Estimates for ideal, clean interfaces

{"formula": "CuPd(110) on Al2O3(100) (β-gallia structure)", "xc": "surrogate r²SCAN+rVV10", "remark": "this method failed a lab check: a work of adhesion's change between two substrates", "ideal work of separation [J m-2]": 0.8}